Formula & Symmetry & Case & Theory & Remark & Result \\
\hline
TmEr3C3 & P63/mmc & Er vacancy, in the growth that favours it most & ML-r2SCAN with HSE06 band edges & further charges may be stable & formation energy with Fermi level in mid gap 3.59 eV \\
orthorhombic La₂TiO₅ & - & substitutional Er impurity at the La site (Er_La), Δμ at the growth limit of lowest defect ΔH_f & ML-r2SCAN with HSE06 band edges & further charges may be stable & formation energy with Fermi level in mid gap 0.49 eV \\
hexagonal LiNbSe₂ & P6₃/mmc, no. 194 & N in an interstitial position (Nᵢ) & an ML model of the study of a defect (r2SCAN, against HSE06's band edges) & further charges may be stable & defect's formation energy in mid-gap, under the growth that favours it 3.13 eV \\
orthorhombic Li₃BS₃ & Pnma, no. 62 & substitutional Be impurity at the B site (Be_B), Δμ at the growth limit of lowest defect ΔH_f & ML-r2SCAN with HSE06 band edges & further charges may be stable & formation energy with Fermi level in mid gap 0.46 eV \\
orthorhombic SrSiN₂ & Cmce, no. 64 & missing N atom (v_N), Δμ at the growth limit of lowest defect ΔH_f & ML-r2SCAN with HSE06 band edges & further charges may be stable & formation energy with Fermi level in mid gap 1.59 eV \\
hexagonal MoSeS & P-6m2, no. 187 & substitutional P impurity at the S site (P_S), Δμ at the growth limit of lowest defect ΔH_f & ML-r2SCAN+rVV10 with HSE06 band edges & further charges may be stable & formation energy with Fermi level in mid gap 0.66 eV \\
cubic ordered Mg₀.₂₅Cd₀.₇₅O & P-43m, no. 215 & Ga in an interstitial position (Gaᵢ) & an ML model of the study of a defect (r2SCAN, against HSE06's band edges) & further charges may be stable & defect's formation energy in mid-gap, under the growth that favours it -0.96 eV \\
tetragonal Ta₂FePtSn₂ & I-42d, no. 122 & substitutional N impurity at the Sn site (N_Sn), Δμ at the growth limit of lowest defect ΔH_f & ML-r2SCAN with HSE06 band edges & further charges may be stable & formation energy with Fermi level in mid gap 6.19 eV \\
tetragonal Na₅TaWS₈ & P-4, no. 81 & substitutional Mn impurity at the Ta site (Mn_Ta), Δμ at the growth limit of lowest defect ΔH_f & ML-r2SCAN+rVV10 with HSE06 band edges & further charges may be stable & formation energy with Fermi level in mid gap 0.97 eV \\
Ag8Ga7SbSe8S8 & P1 & Mo on Ag's site & an ML model of the study of a defect (r2SCAN+rVV10, against HSE06's band edges, with one trapped carrier's self-interaction removed) & further charges may be stable & defect's formation energy in mid-gap, under the growth that favours it 3.11 eV \\
Ba6Si2O9S & Fm-3m & O vacancy, in the growth that favours it most & ML-r2SCAN with HSE06 band edges & further charges may be stable & formation energy with Fermi level in mid gap 0.34 eV \\
BAgSe2 & P212121 & Si on B's site, in the growth that favours it most & ML-r2SCAN with HSE06 band edges & further charges may be stable & formation energy with Fermi level in mid gap 1.68 eV \\
Ba3Zn2O5 & C2/m & O vacancy, in the growth that favours it most & ML-r2SCAN with HSE06 band edges & further charges may be stable & formation energy with Fermi level in mid gap 0.48 eV \\
monoclinic Sr₂ZnCd₃P₆ & C2/c, no. 15 & substitutional S impurity at the P site (S_P), Δμ at the growth limit of lowest defect ΔH_f & ML-r2SCAN with HSE06 band edges & further charges may be stable & formation energy with Fermi level in mid gap 1.48 eV \\
Mg6ZnCuSe8 & P1 & Mg on Zn's site, in the growth that favours it most & ML-r2SCAN+rVV10 with HSE06 band edges & further charges may be stable & formation energy with Fermi level in mid gap -0.08 eV \\
tetragonal Ga₂SiSe & I-42d, no. 122 & Be in an interstitial position (Beᵢ) & an ML model of the study of a defect (r2SCAN, against HSE06's band edges) & further charges may be stable & defect's formation energy in mid-gap, under the growth that favours it 2.43 eV \\
orthorhombic ZnMnAsP & I2₁2₁2₁, no. 24 & missing Mn atom (v_Mn), Δμ at the growth limit of lowest defect ΔH_f & ML-r2SCAN with HSE06 band edges & further charges may be stable & formation energy with Fermi level in mid gap 1.47 eV \\
Cd2Pd3O8 & R-3m & Ba on O's site, in the growth that favours it most & ML-r2SCAN with HSE06 band edges & further charges may be stable & formation energy with Fermi level in mid gap 5.04 eV \\
monoclinic NaRuO(AsO₄) & C2/c, no. 15 & missing O atom (v_O), Δμ at the growth limit of lowest defect ΔH_f & ML-r2SCAN with HSE06 band edges & further charges may be stable & formation energy with Fermi level in mid gap 1.38 eV \\
AgAlSe2 & I-42d & Se vacancy & an ML model of the study of a defect (r2SCAN, against HSE06's band edges) & further charges may be stable & defect's formation energy in mid-gap, under the growth that favours it 2.16 eV \\
cubic InP & F-43m, no. 216 & substitutional Al impurity at the In site (Al_In) & an ML model of the study of a defect (r2SCAN+rVV10, against HSE06's band edges) & further charges may be stable & defect's formation energy in mid-gap, under the growth that favours it 0.04 eV \\
NaCd4P3 & R-3m & interstitial H & an ML model of the study of a defect (r2SCAN, against HSE06's band edges) & further charges may be stable & defect's formation energy in mid-gap, under the growth that favours it 0.94 eV \\
double perovskite Sr₂CaUO₆ & - & substitutional Y impurity at the Ca site (Y_Ca), Δμ at the growth limit of lowest defect ΔH_f & ML-r2SCAN with HSE06 band edges & further charges may be stable & formation energy with Fermi level in mid gap -0.82 eV \\
rhombohedral Ca₇SBr₁₂ & R-3, no. 148 & substitutional La impurity at the Ca site (La_Ca), Δμ at the growth limit of lowest defect ΔH_f & ML-r2SCAN+rVV10 with HSE06 band edges & further charges may be stable & formation energy with Fermi level in mid gap -0.25 eV \\
AgSbO3 & Fd-3m & interstitial H, in the growth that favours it most & ML-r2SCAN with HSE06 band edges & further charges may be stable & formation energy with Fermi level in mid gap 0.30 eV \\
monoclinic CaGeO₃ & C2/c, no. 15 & missing O atom (v_O), Δμ at the growth limit of lowest defect ΔH_f & ML-r2SCAN with HSE06 band edges & further charges may be stable & formation energy with Fermi level in mid gap 0.61 eV \\
tetragonal ZnIn₂GeN₄ & I-42m, no. 121 & substitutional S impurity at the N site (S_N) & an ML model of the study of a defect (r2SCAN, against HSE06's band edges) & further charges may be stable & defect's formation energy in mid-gap, under the growth that favours it 0.46 eV \\
La2Ni3Hg6Te3S9 & Cc & Eu on Hg's site, in the growth that favours it most & ML-r2SCAN with HSE06 band edges & further charges may be stable & formation energy with Fermi level in mid gap 0.91 eV \\
orthorhombic HgCd₂SeS₂ & Cmc2₁, no. 36 & substitutional Au impurity at the Cd site (Au_Cd), Δμ at the growth limit of lowest defect ΔH_f & ML-r2SCAN+rVV10 with HSE06 band edges & further charges may be stable & formation energy with Fermi level in mid gap 1.13 eV \\
hexagonal InSe & P6₃/mmc, no. 194 & substitutional Ge impurity at the Se site (Ge_Se) & an ML model of the study of a defect (r2SCAN+rVV10, against HSE06's band edges) & further charges may be stable & defect's formation energy in mid-gap, under the growth that favours it 1.76 eV \\
Zn2GeO4 & Fd-3m & interstitial H & an ML model of the study of a defect (r2SCAN, against HSE06's band edges) & further charges may be stable & defect's formation energy in mid-gap, under the growth that favours it 0.41 eV \\
rhombohedral NiScO₂ & R-3m, no. 166 & Ni self-interstitial (Niᵢ), Δμ at the growth limit of lowest defect ΔH_f & ML-r2SCAN with HSE06 band edges & further charges may be stable & formation energy with Fermi level in mid gap 2.29 eV \\